1. hafnium monosilicide (111) (FeB type)–lanthanum(111) interface: ML-r2SCAN+rVV10 (remark: this method failed a lab check) interface separation energy 2.59 J/m2
2. Mn [P4132], dilute In solute: ML-r2SCAN meta-GGA heat of solution with respect to the pure elemental solute 0.06 eV
3. Y2NbRu2 [C2/c]: ML-r2SCAN meta-GGA estimated Eg 0.00 eV
4. Mo solute in Co at 450 K: ML-r2SCAN meta-GGA grain boundary segregation free energy -0.28 eV